Calculated results with some random noise added

Crystal	Symmetry	Case	Method	Binding energy E<sub>b</sub> ((Al<sub>Hf</sub>-Zr<sub>Hf</sub>)′ formed from Al<sub>Hf</sub>′ + Zr<sub>Hf</sub><sup>×</sup>, energy cost of separating the pair) [eV]
o-HfO<sub>2</sub>	Pca2<sub>1</sub>, orthorhombic	Al–Zr complex (Al<sub>Hf</sub>–Zr<sub>Hf</sub>)	approximate HSE06	0.22